Estimates for ideal, clean interfaces

[ML-r2SCAN+rVV10] I41/amd YPO4(100) on F-43m YNiSb(110): ideal work of separation = 1.6 J m-2
[ML-r2SCAN+rVV10] Pa-3 MgTe2(100) on Fm-3m K2PtCl6(100): ideal work of separation = 0.3 J m-2
[ML-r2SCAN+rVV10] Pm-3m ZrIr3(100) on Pm-3m TiIr3(100): ideal work of separation = 7.6 J m-2
[ML-r2SCAN+rVV10] RhSi(100) on SrS(100) (remark: this method failed a lab check: work of separation): ideal work of separation = 0.8 J m-2
[ML-r2SCAN+rVV10] WP2(010) on Mo3Al2C(100): ideal work of separation = 2.7 J m-2
[ML-r2SCAN+rVV10] Cu3VS4(110) on tetragonal ZrO2(100): ideal work of separation = 0.9 J m-2
[ML-r2SCAN+rVV10] RbDyO2(10-14) on TiO2(101) (I4_1/amd): ideal work of separation = 1.1 J m-2
[ML-r2SCAN+rVV10] P4/mbm Ta3B2(110) on Pm-3m LaMg(100): ideal work of separation = 3 J m-2